These calculated values have been blurred a little, so none is exact.

Method: approximate r2SCAN meta-GGA; property: unrelaxed work of separation; structure: crystalline PtRu on amorphous HfO$_2$, interfacial oxygen 7 nm⁻² (remark: a learned potential made the glass); value: about 1.3 J/m².
The approximate r2SCAN+rVV10 result for the unrelaxed work of separation of the W (100)–1L HfS$_2$ interface is about 2.4 J/m².
When the Au (110)–1L MoSSe (Se side down) interface is treated with approximate r2SCAN+rVV10, the unrelaxed work of separation is about 0.25 J/m².
Checked the approximate r2SCAN meta-GGA unrelaxed work of separation for crystalline Ta$_3$WN$_4$ on amorphous Al$_2$O$_3$, interfacial oxygen 7 nm⁻² (remark: a learned potential made the glass) and got about 3.5 J/m².
Here the unrelaxed work of separation for crystalline Rh3Ir on amorphous HfO2 with 7 O/nm² between them (remark: a learned potential made the glass) is given by approximate r2SCAN meta-GGA as 1.3 J/m².
When monolayer WS2 on IrTe2 is treated with approximate r2SCAN+rVV10, the unrelaxed work of separation is 0.48 J/m².
As for Cr3Mn on amorphous SiO2 (remark: a learned potential made the glass), the unrelaxed work of separation with approximate r2SCAN meta-GGA comes out at 1.75 J/m².
We consider the ZrSiTe–1L WS$_2$ interface, for which the approximate r2SCAN+rVV10 unrelaxed work of separation is 0.66 J/m².
For the In (001)–1L WS$_2$ interface, the unrelaxed work of separation at the approximate r2SCAN+rVV10 level of theory is 0.31 J/m².
